Estimates for ideal, clean interfaces

Calculations on Pm-3m FeNi3(100) on Fm-3m Cu(110) with estimated r²SCAN+rVV10 yield a work of interfacial separation of 4.08 J m⁻².

With estimated r²SCAN+rVV10, we obtain for face-centered cubic Ag(111)/rhombohedral MgPSe<sub>3</sub>(0001) (remark: this method failed a lab check: work of separation) a work of interfacial separation of 0.58 J m⁻².

Calculations on tetragonal Nd<sub>2</sub>O<sub>2</sub>Te(103)/cubic AlSb(110) with estimated r²SCAN+rVV10 yield a work of interfacial separation of 0.77 J m⁻².

With estimated r²SCAN+rVV10, we obtain for I4/mmm ZrH2(112) on Aea2 Si2CN4(100) (remark: this method failed a lab check: work of separation) a work of interfacial separation of 2.03 J m⁻².

With estimated r²SCAN+rVV10, we obtain for ZrSi2-type HfGe<sub>2</sub>(010)/hexagonal AuSn(10-10) a work of interfacial separation of 1.65 J m⁻².

Calculations on hexagonal NbN(10-10)/cubic CaS(100) with estimated r²SCAN+rVV10 (remark: this method failed a lab check: work of separation) yield a work of interfacial separation of 0.48 J m⁻².

Calculations on tetragonal CdSnP<sub>2</sub>(100)/rhombohedral BaTiO<sub>3</sub>(11-20) with estimated r²SCAN+rVV10 yield a work of interfacial separation of 0.66 J m⁻².

Calculations on hexagonal BeO(10-10)/orthorhombic KCuO<sub>2</sub>(010) with estimated r²SCAN+rVV10 yield a work of interfacial separation of 0.37 J m⁻².